Approximate values from a learned model

According to ML-r2SCAN+rVV10 with HSE06 band edges, HfSiO4(110) on SnO2(110) has a VBO (HfSiO4 − SnO2) of -0.56 eV. At the ML-r2SCAN level, α-PbBiVO5 shows a static dielectric constant ε0 of 25.6. According to an ML model of a learned potential, amorphous Al47Si36Ta17 oxide has a mass density (ρ) of 3.46 g cm⁻³. At the ML-r2SCAN+rVV10 with HSE06 band edges level, a Pt2Ge(10-10)/BaHCl(001) Schottky contact (remark: this method failed a lab check) shows an n-type Schottky barrier height of 2.48 eV.